The (001) surface of RbCaCo4Ge4 (P4/mmm) was studied in ML-r2SCAN, where its isotropic surface stress f (tensile positive) equals 0.56 N/m.